Output of a DFT surrogate for known or invented materials (not simulated directly).

With ML-r2SCAN, we obtain for MoB2O6 (space group P1) a compression modulus of 34 GPa.
With ML-r2SCAN, we obtain for AgYTa₆Se₁₄ (silver yttrium tantalum selenide) (space group P6₃/m) a compression modulus of 39 GPa.
Calculations on Y₃Zn₂N₄ (yttrium zinc nitride) (space group R3̄m) with ML-r2SCAN yield a compression modulus of 161 GPa.
Calculations on CsNaSe (cesium sodium selenide) (space group P4/nmm) with ML-r2SCAN yield a compression modulus of 19 GPa.